Values estimated by a neural network

When 58.1HfO2–30.2ZrO2–11.7Sc2O3 glass (mol%) is calculated with ML-r2SCAN with HSE06's shift (remark: a learned potential made the glass; this method failed a lab check), the predicted Eg (Tauc) is 5.3 eV.